Learned estimates of DFT results for materials that may not exist (not first-principles results)

| crystal | symmetry | system | theory | remark | result |
|---|---|---|---|---|---|
| Ga2Sc3Te | C2/m | (131) facet | ML-r²SCAN | - | work function 3.91 eV |
| MgSn2O5 | Cmcm | Al on Sn's site | ML-HSE06 | further charges may be stable | (−/0) CTL above the VBM 1.31 eV |
| CaGa4Li2 | Immm | - | ML-r²SCAN | - | enthalpy of formation -0.42 eV/atom |
| B5Ga4Sn | Immm | (100) facet | ML-r²SCAN | - | work function 4.45 eV |